LaScO3/Ba0.5Sr0.5TiO3 on PbSnO3(001) by an ML model of a dielectric-dependent hybrid+SOC (remark: this method failed a lab check) → hole barrier from the first layer into the second -0.43 eV
β-Al0.75In0.25GaO3/β-Al1.5Ga0.5O3 on β-Ga2O3(−201) by an ML model of a dielectric-dependent hybrid+SOC (remark: this method failed a lab check) → hole barrier from the first layer into the second 0.42 eV
β-AlGaO3/β-Al1.5In0.25Ga0.25O3 heterojunction grown on β-AlIn0.25Ga0.75O3(010) by an ML model of a dielectric-dependent hybrid+SOC (remark: this method failed a lab check) → hole barrier from the first layer into the second 0.20 eV
CaTiO3/CaSnO3 heterojunction grown on KNbO3(001) by an ML model of a dielectric-dependent hybrid+SOC (remark: this method failed a lab check) → hole barrier from the first layer into the second 0.92 eV
β-Al0.25In0.5Ga1.25O3/β-Ga2O3 on β-Al1.25In0.25Ga0.5O3(010) by an ML model of a dielectric-dependent hybrid+SOC (remark: this method failed a lab check) → hole barrier from the first layer into the second 0.20 eV
K0.5Ag0.5Ta0.5Nb0.5O3/Ba0.5Pb0.5TiO3 heterojunction grown on PbSnO3(001) by an ML model of a dielectric-dependent hybrid+SOC (remark: this method failed a lab check) → hole barrier from the first layer into the second -0.41 eV
BaSnO3/Ba0.5Pb0.5SnO3 heterojunction grown on Ba0.5Sr0.5ZrO3(001) by an ML model of a dielectric-dependent hybrid+SOC (remark: this method failed a lab check) → hole barrier from the first layer into the second -0.33 eV
β-Al0.5In0.25Ga1.25O3/β-In0.5Ga1.5O3 heterojunction grown on β-Al1.25In0.5Ga0.25O3(001) by an ML model of a dielectric-dependent hybrid+SOC (remark: this method failed a lab check) → hole barrier from the first layer into the second -0.03 eV